Estimates for ideal, clean interfaces

| compound | functional | remark | interfacial work of separation [J/m^2] |
|---|---|---|---|
| ZrSi<sub>2</sub>(010) (Cmcm)/Ti<sub>2</sub>AlN(0001) (P6<sub>3</sub>/mmc) | ML-r2SCAN+rVV10 | - | 5.34 |
| Fm-3m NbC(100) on R-3m NaRhO2(10-14) | ML-r2SCAN+rVV10 | this method failed a lab check: work of separation | 2.61 |
| CuAu<sub>3</sub>(110) (Pm-3m)/Ta<sub>5</sub>B<sub>6</sub>(010) (Cmmm) | ML-r2SCAN+rVV10 | - | 3.42 |
| DyH<sub>2</sub>(111) (Fm-3m)/C(111) (Fd-3m) | ML-r2SCAN+rVV10 | this method failed a lab check: work of separation | 3.65 |
| P-6m2 TaN(10-10) on I4/mmm In(110) | ML-r2SCAN+rVV10 | - | 1.17 |
| Im-3m K(110) on P4/mmm CuAu(110) | ML-r2SCAN+rVV10 | - | 1.24 |
| PdSb<sub>2</sub>(111) (Pa-3)/La<sub>2</sub>GeI<sub>2</sub>(0001) (R-3m) | ML-r2SCAN+rVV10 | this method failed a lab check: work of separation | 0.59 |
| R-3m PtTe(0001) on Pnma SrCaGe(100) | ML-r2SCAN+rVV10 | this method failed a lab check: work of separation | 0.99 |